Neural-network predictions for real and hypothetical materials.

Q: What does ML-r²SCAN and HSE06 give for GaGeON (Pmc21)?
A: The ε(0) is 8.8.

Task: estimate the ML-r²SCAN+rVV10 with HSE06 band edges result for Fm-3m PbS(100) on I4/mcm SrS2(001).
Answer: ΔE_v (film relative to the substrate) 1.43 eV

Task: estimate the ML-r²SCAN with HSE06's shift result for amorphous Ti68Zr21Hf11 oxide (remark: a learned potential made the glass; this method failed a lab check).
Answer: predicted Tauc gap 4.12 eV

Q: What does ML-r²SCAN give for rhombohedral LiCrTaO6 (R3)?
A: The ε(0) is 29.9.

Task: estimate the ML-r²SCAN+rVV10 result for amorphous Si0.71Sr0.22Ge0.07O1.78 (remark: a learned potential made the glass).
Answer: formation energy E_f -2.97 eV/atom

Q: What does ML-HSE06 + SOC give for InxGa1−xSb (x = 0.25)/InxAl1−xAs (x = 0.5), pseudomorphic on GaSb(001) (remark: this method failed a lab check)?
A: The ΔE_c (second layer relative to the first layer) is -0.20 eV.

Q: What does ML-r²SCAN give for the (1 0 3) tetragonal SrMg6Si2 surface (P4/mmm)?
A: The surface energy γ is 0.82 J m-2.

Q: What does ML-r²SCAN give for monoclinic Ca7Cu17O24 (Pm)?
A: The predicted bandgap is 0.27 eV.

Q: What does ML-r²SCAN+rVV10 give for single-layer GaTe contacted by Zn(0001)?
A: The ideal work of separation (unrelaxed) is 0.35 J m-2.

Q: What does ML-HSE06 give for Y16SnC7S8 (P-1)?
A: The enthalpy of formation is -1.44 eV/atom.

Q: What does an ML model of a dielectric-dependent hybrid + SOC give for β-In0.25Ga1.75O3/β-Al0.75Ga1.25O3 on β-Al0.25Ga1.75O3(−201) (remark: this method failed a lab check)?
A: The ΔE_v (first layer relative to the second layer) is 0.26 eV.

Task: estimate the ML-HSE06 result for monoclinic LaTiClF6 (P21/m).
Answer: predicted bandgap 4.45 eV

Q: What does an ML model of the study of adsorption in HSE06+D4 (starting from r²SCAN's structures) give for the (001) surface of Sr2AlSn (P21/m)?
A: The HSE06-D4 adsorption energy of HCOO is -3.31 eV.

Q: What does ML-GW (G₀W₀@r²SCAN) give for monoclinic Sn3O8 (C2)?
A: The predicted bandgap is 3.22 eV.

Task: estimate the ML-HSE06 + SOC result for In0.9375Al0.0625As0.875Sb0.125/GaSb, pseudomorphic on InP(001) (remark: this method failed a lab check).
Answer: ΔE_v (first layer relative to the second layer) -0.55 eV

Task: estimate the ML-r²SCAN result for monoclinic La8PdIn2 (C2/m).
Answer: enthalpy of formation -0.40 eV/atom